Machine-learning estimates, not calculations

## θ-Al2O3 (C2/m, monoclinic), Cr_{i} diffusion, +1 charge state
estimated r²SCAN results
migration barrier: 0.4 eV

## 4H-CSi (P6_3mc, hexagonal), W_{i} diffusion, +4 charge state
ML-r²SCAN results
migration barrier: 2.26 eV